Estimates, from a fitted model

For each compound: ML-estimated band gap [electronvolts]; ML-estimated Hill shear modulus [GPa]
Al0.97B0.03N = 6.0 133
Li2GeHf0.2Pb0.8S4 = 2.4 20.9
Er3VSe3O13 = 3.0 40.8
Rb3EuB6O12 = 3.0 22.6
Sb1.97Ni0.03S3 = 1.6 16.0
CsPbBr2.66Cl0.34 (Pnma, #62) = 2.4 7.4
Bi2RhCrO6 = 1.3 64
As2K0.15LiNa0.85Se4 = 1.6 12.0